Ti8C5 (01-12) [R-3m] on top of CdSnP2 (100) [I-42d] / ML-r2SCAN+rVV10 with HSE06 band edges (remark: this method failed a lab check) / n-type SBH: 0.33 eV
I4/mcm Ta2Si(101) on P-31m InSiTe3(0001) / ML-r2SCAN+rVV10 with HSE06 band edges (remark: this method failed a lab check) / n-type SBH: 0.15 eV